In place of calculations or measurements, all entries below give a machine-learned model's estimate of what the named method would yield. Some random noise has been added.

For a system consisting of the Al3Sc(111)/HfC(001) boundary decorated with N at an areal density of 9.3 nm^-2 (remark: not checked against measurements), the ML-r2SCAN work of separation (relaxed separated slabs minus the joined interface, per unit area, with the impurity on its preferred side) is 0.76 J/m².
For a system consisting of an extra Na atom between lattice sites at the plane of contact between Pd2B and Si(001) (remark: an idealized interface), the ML-r2SCAN segregation energy (negative when the best interface site is more stable than a site inside the semiconductor) is -2.07 eV.
For the binding energy (positive if they attract) (between neutral defects) for the manganese-rhenium pair (Mn_Si–Re_Si) in zinc-blende SiGe (compositionally ordered alloy), the ML-HSE06 value is about 0.8 eV.
ML-HSE06 puts the pair binding energy (neutral defects, positive = bound) for nickel substituting for silicon paired with a hafnium interstitial defect (Ni_Si–Hf_i) in zinc-blende GeSi (ordered alloy structure) at 2.1 eV.
For S replacing Si adjacent to Pt in an interstitial position (S_Si–Pt_i) in zincblende GeSi (compositionally ordered alloy), the pair binding energy for neutral defects (energy cost of separating the pair) expected from ML-HSE06 is 1.48 eV.
Entry for the complex formed by substitutional In on the Ge site and substitutional N on the Si site in zincblende Si₀.₅Ge₀.₅ (an ordered alloy): ML-HSE06 binding energy of the complex for neutral pair from neutral constituents (isolated defects minus complex) = 2.3 eV.
We report the ML-HSE06 binding energy (positive if they attract) (between neutral defects) for a zinc–manganese defect pair (Zn_Ce–Mn_i) in ceria (ceric oxide) (#225) as 4.9 eV.
Property: impurity-modified work of separation; system: Os(0001) on YF3(001) with N impurities at 8.0e14 cm⁻² between them (remark: not checked against measurements); ML-r2SCAN value: 0.3 J/m².
When CuAu(101) bonded to TaSi2(11-21) with Mn at 1/2 monolayer coverage in between (remark: not checked against measurements) is treated with ML-r2SCAN, the relaxed work of separation is 2.5 J/m².
Question: For the (N_O + F_i) complex in bromellite (BeO), what is the binding energy of the complex (neutral pair from neutral constituents, > 0 is attractive) in ML-HSE06? Answer: 3.8 eV.
We consider Te on Se's site next to interstitial Ru in 2H-WSe2 (P63/mmc), for which the ML-HSE06 association energy (neutral pair from neutral constituents, energy cost of separating the pair) is 0.3 eV.
Our ML-r2SCAN estimate of the interface segregation energy for In on a host lattice site at the interface of Si(001) with an overlayer of AuAl2 (remark: an idealized interface) is -1.64 eV.
Based on ML-r2SCAN, the work of separation (relaxed separated slabs minus the joined interface, per unit area, with the impurity on its preferred side) for the Cu3Au(111)/SrO(001) interface with O at a coverage of 0.90 ML (remark: not checked against measurements) is estimated at 0.9 J/m².
Within the ML-HSE06 approximation, the binding energy (positive if they attract) (between neutral defects) for the bismuth-nitrogen pair (Bi_Hf–N_O) in ZrHfO4 (Pc, alloy with ordered site occupancy) takes the value about 3.2 eV.
